These calculated values have been blurred a little, so none is exact

compound; space group; system; functional; result
diamond cubic Si; -; Cr-C pair (Crᵢ–C_Si); approximate HSE; binding energy (positive if they attract) (between neutral defects) 0.45 eV
α-quartz SiO₂; P3₂21; O-S pair (Oᵢ–S_O); approximate HSE; binding energy (positive if they attract) (S_O(+1) + O_i(0) → S_O–O_i(+1)) 3.63 eV